1. Ba-Ag-Au compound Ba2Ag3Au (Fd-3m): ML-r2SCAN meta-GGA CIELAB lightness 80.0
2. TbTeF (P213): ML-r2SCAN and HSE06 total IR intensity 1071 km/mol
3. BiSbPN (P1): ML-r2SCAN+rVV10 total DOS at the Fermi energy calculated with SOC 0.0598 per eV per atom
4. Mg-Pd-Sn compound Mg4PdSn2 (Cmmm): ML-r2SCAN meta-GGA optical absorption per unit volume of a small spherical particle in water between 700 and 1350 nm 6.29 μm²/μm³
5. scandium titanium tin nitride ScTiSnN (Pm): ML-r2SCAN meta-GGA average interband ε₂ between 800 and 2500 nm 29.9
6. Ni2SiBi (R-3m): ML-r2SCAN meta-GGA imaginary part of the interband dielectric function at 5 eV 8.6
7. potassium tin bromide K2SnBr4 (Cmmm): ML-r2SCAN shifted to the HSE06 gap with spin–orbit coupling photovoltaic efficiency limit of a 0.5 μm film from direct optical transitions 0.8 %
8. Ga4Ge12Te3Se9 (P-3m1), at 300 K: ML-r2SCAN+rVV10 percentage of lattice thermal conductivity from wave-like tunnelling 2.6
9. hafnium molybdenum oxide Hf5Mo4O (Immm): ML-r2SCAN meta-GGA spectral reflectance R(λ) at 450 nm 49.2 %
10. PbHfS3 (Cmcm): ML-r2SCAN+rVV10 predicted minimum direct band gap 1.57 eV
11. Mn2Zn3In6Co7 (P4/mbm): ML-r2SCAN meta-GGA spectral reflectance R(λ) at 633 nm 54.0 %
12. DyB4O6(OH)3 (P-1): ML-r2SCAN+rVV10 (remark: 4f levels left out) predicted derivative of the smallest direct gap with respect to ln V -5.69 eV